Surrogate-model predictions

W(110) (Im-3m) deposited on triclinic CaGe2O5(100) | ML-estimated r2SCAN+rVV10 (remark: this method failed a lab check: work of separation) | work of separation W_sep: 2.1 J/m²
hexagonal NdGa2(10-12) deposited on tetragonal SnO(001) | ML-estimated r2SCAN+rVV10 (remark: this method failed a lab check: work of separation) | work of separation W_sep: 1 J/m²
orthorhombic HfGe2(010) deposited on orthorhombic Cu2HgSiS4(010) | ML-estimated r2SCAN+rVV10 (remark: this method failed a lab check: work of separation) | work of separation W_sep: 1.3 J/m²
Fm-3m ScB12(110) on P4/mmm NbIr(101) | ML-estimated r2SCAN+rVV10 | work of separation W_sep: 4.5 J/m²
Au(111) on Li3PO4(010) | ML-estimated r2SCAN+rVV10 (remark: this method failed a lab check: a work of adhesion's change between two substrates) | work of separation W_sep: 0.6 J/m²
rhombohedral MoB2(10-11) deposited on rhombohedral NaErS2(0001) | ML-estimated r2SCAN+rVV10 (remark: this method failed a lab check: work of separation) | work of separation W_sep: 1.1 J/m²
Cr(110) on quartz-type GeO2(0001) | ML-estimated r2SCAN+rVV10 (remark: this method failed a lab check: a work of adhesion's change between two substrates) | work of separation W_sep: 1.7 J/m²
TaN(10-10) (P-6m2) deposited on monoclinic AlNbO4(001) | ML-estimated r2SCAN+rVV10 (remark: this method failed a lab check: work of separation) | work of separation W_sep: 0.6 J/m²
cubic V3Sn(100) deposited on cubic ScNi2(100) | ML-estimated r2SCAN+rVV10 | work of separation W_sep: 4.8 J/m²
rhombohedral Sr2NI(10-14) deposited on tetragonal CuInTe2(110) | ML-estimated r2SCAN+rVV10 | work of separation W_sep: 0.6 J/m²
trigonal Ta2N(11-2-1) deposited on tetragonal NbRu(110) | ML-estimated r2SCAN+rVV10 | work of separation W_sep: 4.5 J/m²
hexagonal Ti2AlC(0001) deposited on rhombohedral KBrO3(11-20) | ML-estimated r2SCAN+rVV10 (remark: this method failed a lab check: work of separation) | work of separation W_sep: 8.2 J/m²
cubic MgAu(110) deposited on trigonal BaZnO2(10-10) | ML-estimated r2SCAN+rVV10 (remark: this method failed a lab check: work of separation) | work of separation W_sep: 1.4 J/m²
tetragonal SrNb4O6(001) deposited on tetragonal Mo2N(100) | ML-estimated r2SCAN+rVV10 | work of separation W_sep: 2.4 J/m²
cubic SrTl(100) deposited on cubic TaC(100) | ML-estimated r2SCAN+rVV10 | work of separation W_sep: 1.4 J/m²
triclinic Bi4O7(010) deposited on rhombohedral RbLaSe2(0001) | ML-estimated r2SCAN+rVV10 | work of separation W_sep: 0.8 J/m²
I-42d ZnCN2(110) on I-42d ZnSiAs2(101) | ML-estimated r2SCAN+rVV10 | work of separation W_sep: 0.5 J/m²
hexagonal Ru(10-10) deposited on cubic PdCu3(110) | ML-estimated r2SCAN+rVV10 | work of separation W_sep: 3.9 J/m²
cubic Cu3Au(111) deposited on hexagonal LiPd(0001) | ML-estimated r2SCAN+rVV10 | work of separation W_sep: 3.1 J/m²
R-3m UO2F2(0001) on P-3m1 BaMg2Sb2(0001) | ML-estimated r2SCAN+rVV10 | work of separation W_sep: 0.7 J/m²
tetragonal CoSn2(110) deposited on tetragonal NdSF(001) | ML-estimated r2SCAN+rVV10 (remark: this method failed a lab check: work of separation) | work of separation W_sep: 0.8 J/m²
cubic CuI(110) deposited on orthorhombic YCuS2(100) | ML-estimated r2SCAN+rVV10 | work of separation W_sep: 0.3 J/m²
I-42d ZnSnAs2(110) on Fm-3m BaTe(100) | ML-estimated r2SCAN+rVV10 | work of separation W_sep: 0.4 J/m²
R-3m Sb2Te2Se(0001) on R3m KBrO3(11-20) | ML-estimated r2SCAN+rVV10 | work of separation W_sep: 0.2 J/m²